Learned estimates of DFT results for known or invented materials.

compound; symmetry; functional; IIR of the strongest band [km/mol]
MgRu3S4O12; Im-3; ML-r2SCAN+U and HSE06; 6354
orthorhombic Zn3(VO)2(SbO4)4; Fmm2; ML-r²SCAN; 4715
monoclinic Na3AlN2; P21/c; ML-r²SCAN; 699
orthorhombic Ac4N2S3; Pnnm; ML-r²SCAN; 2433
monoclinic Rb5Ag6B11O22; C2; ML-r²SCAN; 4531
orthorhombic MgLa4Al4TiO15; Cmmm; ML-r²SCAN; 3561
hexagonal Sr7H12Cl2; P-6; ML-r²SCAN; 9389
triclinic BaLa7Mn8Zn7Sn7O46; P-1; ML-r2SCAN+U and HSE06; 3567
triclinic Cs6Tl4V2Sn3O17; P1; ML-r²SCAN; 2599
Zn3CoAl8O16; P-4m2; ML-r2SCAN+U and HSE06; 6422
Ba5As3F; I4/mcm; ML-r2SCAN+rVV10 and r2SCAN; 735
monoclinic Ag2Al2SeS3; C2; ML-r²SCAN; 710
cubic LiCdN; F-43m; ML-r²SCAN; 1856
Cs2Co(SeO3)2; C2/m; ML-r2SCAN+U and HSE06; 1778
triclinic C14H8CuF4N4O4; P-1; ML-r2SCAN+rVV10 and HSE06; 3591
KCo2RhCl8; R-3; ML-r2SCAN+U+rVV10 and HSE06; 561
tetragonal PaSnRuAuO8; I41md; ML-r2SCAN+U and HSE06; 4420
monoclinic BaSr2Mg3Cu3F18; C2; ML-r2SCAN+U and HSE06; 726
monoclinic ScSe2; C2/m; ML-r2SCAN+rVV10 and r2SCAN; 481
triclinic Sc5Ge9As7Se18S6; P-1; ML-r²SCAN; 1261
triclinic ZnTlGaTeS3; P1; ML-r2SCAN+rVV10 and r2SCAN; 413
triclinic Cd2Bi4Sb2O13; P1; ML-r²SCAN; 1675
Ag3NbO4; R3c; ML-r²SCAN; 2000
monoclinic C2Se3O12; P21/c; ML-r2SCAN+rVV10 and r2SCAN; 3215